ML estimates for real and hypothetical materials (not calculations).

1. Ba6PtS8 [Fm-3m]: ML-HSE06 formation energy -1.86 eV/atom
2. triclinic CoSi$_2$Bi [P-1, triclinic]: ML-r²SCAN+rVV10 formation energy -0.08 eV/atom
3. orthorhombic ZnCuSi$_2$As$_4$ [Pmn2$_1$, orthorhombic]: ML-r2SCAN formation energy -0.12 eV/atom
4. Be7Cd8ZnTe8S8 [P1]: ML-HSEsol formation energy -0.69 eV/atom
5. C28H22N2O18Sm2 [P-1]: ML-r²SCAN+rVV10 formation energy -0.76 eV/atom
6. tetragonal CrMo$_{14}$W [P4/mmm, tetragonal]: ML-r2SCAN formation energy 0.05 eV/atom
7. YAu6Ag2 [P-3m1]: ML-PBEsol formation energy -0.31 eV/atom
8. orthorhombic BiInNb$_3$ [Cmce, orthorhombic]: ML-r²SCAN+rVV10 formation energy -0.03 eV/atom